A fitted model's guesses for known or invented materials

ScSbO4 (P21/c), at 300 K by ML-r2SCAN -> lattice contribution to the thermal conductivity 22 W/(m·K)
Cd5Ga4HgSe4Te8 (C2/m), at 300 K by ML-r2SCAN+rVV10 -> lattice contribution to the thermal conductivity 0.9 W/(m·K)
Ba2CaGa2P4 (P312), at 300 K by ML-r2SCAN -> lattice contribution to the thermal conductivity 2.8 W/(m·K)
Ca7MnSSe7 (P2), at 300 K by ML-r2SCAN+rVV10 -> lattice contribution to the thermal conductivity 5 W/(m·K)
BiLiO2 (Pnma), at 300 K by ML-r2SCAN -> lattice contribution to the thermal conductivity 3.3 W/(m·K)
LiTlF4 (I41/a), at 300 K by ML-r2SCAN -> lattice contribution to the thermal conductivity 2.5 W/(m·K)
AuGa2LiO4 (P-6m2), at 300 K by ML-r2SCAN -> lattice contribution to the thermal conductivity 18 W/(m·K)
As4Cd2SiSn (I-4), at 300 K by ML-r2SCAN+rVV10 -> lattice contribution to the thermal conductivity 6 W/(m·K)
SrSn3Nb8O24 (P1), at 300 K by ML-r2SCAN -> lattice contribution to the thermal conductivity 1.7 W/(m·K)
Ca16HfO32Ti7 (C2/m), at 300 K by ML-r2SCAN -> lattice contribution to the thermal conductivity 2.7 W/(m·K)
HLaO3 (Pbcm), at 300 K by ML-r2SCAN -> lattice contribution to the thermal conductivity 3.3 W/(m·K)
Cd2F37N3Pd3Rb12 (P2_1), at 300 K by ML-r2SCAN -> lattice contribution to the thermal conductivity 0.5 W/(m·K)
GaHSiSr (P3m1), at 300 K by ML-r2SCAN -> lattice contribution to the thermal conductivity 10 W/(m·K)
AlCLaN2O2 (P3m1), at 300 K by ML-r2SCAN -> lattice contribution to the thermal conductivity 3.5 W/(m·K)
BKLi2N2 (I4/mmm), at 300 K by ML-r2SCAN -> lattice contribution to the thermal conductivity 4 W/(m·K)
Ca13InPSb10Sr (Cm), at 300 K by ML-r2SCAN+rVV10 -> lattice contribution to the thermal conductivity 1.2 W/(m·K)
Cs2Te2Zn (Ibam), at 300 K by ML-r2SCAN+rVV10 -> lattice contribution to the thermal conductivity 0.8 W/(m·K)
Ca2Si (I41/amd), at 300 K by ML-r2SCAN -> lattice contribution to the thermal conductivity 4 W/(m·K)
Si4SnPbSe9 (P21/m), at 300 K by ML-r2SCAN+rVV10 -> lattice contribution to the thermal conductivity 0.5 W/(m·K)
Na3VS4 (P-421c), at 300 K by ML-r2SCAN+rVV10 -> lattice contribution to the thermal conductivity 0.6 W/(m·K)
BaHo2O12Sr3Ta2 (P2_1/c), at 300 K by ML-r2SCAN -> lattice contribution to the thermal conductivity 2.3 W/(m·K)
CdF6FeNa (C2/c), at 300 K by ML-r2SCAN -> lattice contribution to the thermal conductivity 1.5 W/(m·K)
Ba2CaLa2P4 (C2/m), at 300 K by ML-r2SCAN -> lattice contribution to the thermal conductivity 2.2 W/(m·K)
GdGe3MoO18Ta3 (P-1), at 300 K by ML-r2SCAN -> lattice contribution to the thermal conductivity 3.1 W/(m·K)